Machine-learning estimates, not calculations

formula  space group  system  theory  result
β-silicon nitride  -  substitutional P impurity at the Si site adjacent to a substitutional Ta impurity at the Si site  ML-HSE06 hybrid DFT  binding energy (positive if they attract) (Fermi level at the conduction band's bottom) 0.14 eV
θ-aluminum oxide  C2/m, no. 12  substitutional C impurity at the O site adjacent to a substitutional Mg impurity at the Al site  ML-predicted HSE06 hybrid DFT  binding energy (positive if they attract) (C_O(+3) + Mg_Al(-1) → C_O–Mg_Al(+2)) 2.11 eV